# ML estimates for real and hypothetical materials (not simulated directly)

Formula; Theory; Energy per unit interface area [J m-2]
PdAs2 on BAs(001); ML-r2SCAN; 1.0
ScNiSi on CdTe(110); ML-r2SCAN; 0.4
Sc5Si3 on 3C-SiC(110); ML-r2SCAN; 1.8
Os on Ga2AsP(110); ML-r2SCAN; 1.8